Estimates, from a fitted model

The ML-estimated lattice constant a of Zr₃Ge₂ (P4/mbm, No. 127) is 8.8 Å at ambient temperature.

The ML-estimated band gap energy of YbO₁₂ is 2.59 electron-volts at ambient temperature.

The ML-estimated band gap energy of Sr₆Sm₂Ti₄O₁₇ is 4.42 electron-volts at ambient temperature.

The ML-estimated bulk modulus K of Sc₂Zn₂Cr₄Se₁₁ is 62 gigapascals at ambient temperature.

The ML-estimated lattice constant a of CeFe₉Si₄ (I4/mcm, No. 140) is 7.1 Å at ambient temperature.

The ML-estimated band gap energy of Na₆ZnBi₂As₂S₁₀ is 1.75 electron-volts at ambient temperature.

The ML-estimated thermal conductivity of P-1 Sb2MoSe6 is 0.67 W/(m K) at ambient temperature.

The ML-estimated bulk modulus K of CeCu₂B₂ (I4/mmm, No. 139) is 109 gigapascals at ambient temperature.

The ML-estimated highest Γ-point phonon frequency of H₆Li₃O₆Tl is 2318 cm^-1 at ambient temperature.

The ML-estimated highest Γ-point phonon frequency of Eu₂BBrAs₂ is 664 cm^-1 at ambient temperature.

The ML-estimated thermal conductivity of ScAlTe₃ is 1.5 W/(m K) at ambient temperature.

The ML-estimated electron affinity of SnH₅OI₃N₂ (Amm2, No. 38) is 3.44 electron volts at ambient temperature.

The ML-estimated elastic constant C11 of S₀.₉₅Se₀.₀₅ is 13 GPa at ambient temperature.

The ML-estimated bulk modulus K of Re₀.₁₅Mo₀.₈₅ is 308 gigapascals at ambient temperature.

The ML-estimated bulk modulus K of YInS₃ is 26.8 gigapascals at ambient temperature.

The ML-estimated static dielectric constant of Ca0.9Ba0.1O is 14.2 at ambient temperature.